Estimates from a network trained on simulations for known or invented materials:

CoScO3 (C2/c) was studied in ML-DFT-r2SCAN, where its static dielectric constant equals 17.
Within ML-DFT-HSE06, Mg1 Mn1 O12 P3 Ti1 (Cc) is found to have an optical dielectric constant of 3.2.
The (010) surface plane of bismuth aluminum chromium oxide (Bi₂AlCrO₆) (P2₁/c) (from the bulk band edges) was studied in ML-DFT-HSE06, where its ionisation energy equals 5.9 eV.
Within ML-r²SCAN+rVV10 with HSE06 band edges, Tl incorporated on the Te sublattice in ordered Sn₀.₇₅Ge₀.₂₅Te (Pm) (in the growth that favours it most) (remark: further charges may be stable) is found to have a formation energy (EF = Eg/2) of 1.2 eV.
a (011)-oriented Hf3 N1 Sb1 surface (Cmcm) was studied in ML-DFT-r2SCAN, where its vacuum work function equals 3.7 eV.
A vacant Cu site in CuInS₂ (copper indium disulfide) (I4̄2d) was studied in ML-DFT-HSE06 (remark: further charges may be stable), where its E(0/-1) - E_VBM equals 0.1 eV.
Within ML-r²SCAN+rVV10, non-crystalline hafnium niobium bismuth oxide (Nb/(Hf+Nb+Bi) = 0.19, Bi/(Hf+Nb+Bi) = 0.12) (remark: a learned potential made the glass) is found to have a ΔEf of -3.3 eV/atom.
H₁₃C₁₃NO₈F₂ (P2₁2₁2₁) was studied in ML-r²SCAN+rVV10, where its formation energy equals -0.6 eV/atom.
The (211) surface of Cr2SeO6 (P42/mnm) was studied in ML-RPBE, where its DFT-RPBE CO adsorption energy equals -1.0 eV.
Within ML-DFT-r2SCAN, O in Cu at 750 K is found to have a free energy change per solute atom on segregation from the bulk to grain boundaries of -0.8 eV.
Within ML-DFT-r2SCAN, a-SiO₂/a-HfO₂ (oxide layer: 75% Ba + 25% Pb) (remark: a learned potential made the glass; this method failed a lab check; the HfO2 is largely crystalline) is found to have a shift in threshold voltage of -1.32 V.
cesium lead vanadium selenide (CsPbVSe₄) (P2₁2₁2₁) was studied in ML-r²SCAN+rVV10, where its bulk modulus K equals 18 GPa.